- Pd(111)/SnO$_{2}$(110) (rutile structure) interface: ML-r2SCAN+rVV10 (remark: this method failed a lab check) work of separation 1.62 J/m²